LaAu4In (Cmmm)
functional: ML-r²SCAN
D(EF): 0.42 per eV per atom

cubic HoTl(100)/cubic La₂Hf₂O₇(110) interface
functional: ML-r2SCAN+rVV10 with HSE06 band edges
remark: this method failed a lab check; 4f levels left out
Schottky barrier Φp: 4.7 eV

Ni₆Ga₅V (Cmmm)
functional: ML-r²SCAN
first (lowest) plasmon energy: 17 eV

Ga₄Ni₃In₈ (Pmm2)
functional: ML-r²SCAN
heat of formation with spin-orbit effects included: -0.1 eV per atom

Na8ZrAs4 (Fd-3m)
functional: ML-r²SCAN
F_vib(1000 K): -433 meV per atom

Sr₂Y₂ZnGa₉Ru₆ (Imm2)
functional: ML-r²SCAN
logarithmic volume derivative of the magnetic moment: 2.3

La₂Pd₃Ag₄ (C2/m)
functional: ML-r²SCAN
bandwidth of hyperbolic dispersion: 0.00 eV

Sr₂GaGe (Amm2)
functional: ML-r²SCAN
Debye temperature TD: 278 K

MgBi₄S₂I₂O₁₈ (Ccce)
functional: ML-r²SCAN
ionic permittivity: 33

K₂TaNiAs₂ (P-4m2)
functional: ML-r2SCAN+rVV10
interband imaginary permittivity ε″ at 1.25 eV: 3.6

SrRhZn (Imm2)
functional: ML-r²SCAN
C66: 26 GPa

LiTaS₂F₂ (P2₁/c)
functional: ML-r²SCAN
predicted Eg (direct): 2.2 eV